Machine-learning estimates, not calculations

Pmmn Cu3Sn(100) on P-3m1 Mg3Sb2(0001) was studied in estimated r2SCAN+rVV10 (remark: this method failed a lab check: work of separation), where its work of separation equals 1.07 J/m².